compound; space group; method; energy of formation [eV per atom]
LiY4AuO8; Cmmm; ML-DFT-r2SCAN; -3.0